compound, symmetry, system, functional, result
La2Au4PtBi, P-3m1, -, ML-r2SCAN, B/G 4.4
MnCdCuO6, P312, -, ML-r2SCAN, vibrational free energy at 1000 K -201 meV atom⁻¹
Rb3Rh(OH)6, R-3c, -, ML-r2SCAN shifted to the HSE06 gap, direct absorption coefficient at 589 nm 0 per μm
MnV2In2Ni4Rh7, P4/mmm, -, ML-r2SCAN, speed of longitudinal sound waves 5.6 km s⁻¹
Pb2(HF2)(AsF6)F2, P-1, -, ML-r2SCAN+rVV10, elastic modulus c11 75 GPa
Ca4GaPt2, Cm, -, ML-r2SCAN, DOS at EF with SOC 0.47 per eV per atom
Ca3Ni3Zn, Cmcm, -, ML-r2SCAN, average phonon frequency 150 1/cm
Sc7Al8Cd8Pd4, P4mm, -, ML-r2SCAN, position of the reflectivity dip 437 nm
Pd2Ag3, P4/m, -, ML-r2SCAN, D(EF) 0.28 per eV per atom
ScY2Si4, Immm, -, ML-r2SCAN, B/G 1.5
K2RbNd3Mo6O24, C2/m, -, ML-r2SCAN, Froehlich coupling parameter of the electron polaron 9
Sr2Mg4InSn, P-62m, -, ML-r2SCAN, density of electronic states at εF 0.36 per eV per atom
Rh3N, Cmcm, -, ML-r2SCAN, atomisation energy per atom 5.2 eV atom⁻¹
LaCu8In3, R3m, -, ML-r2SCAN, product of resistivity and mean free path 27 ×10⁻¹⁶ Ω m²
ordered Ba1.5Sr0.5Sn, Ibam, at 300 K, ML-r2SCAN, isochoric heat capacity per unit volume 1.0 MJ/(m³ K)
LaNS, P4/nmm, -, ML-r2SCAN+rVV10, formation energy with SOC -1.8 eV atom⁻¹